Calculated results with some random noise added

We ran approximate HSE06 on the first-neighbour pair formed by Sc occupying one Ti site and the F-on-O substitution in tetragonal SrTiO3 (remark: sensitive to the host's soft mode; the perfect host can distort, which the reference lacks) and found that its Fermi-level-dependent binding energy at the host's own trapped hole's level is 0.57 eV.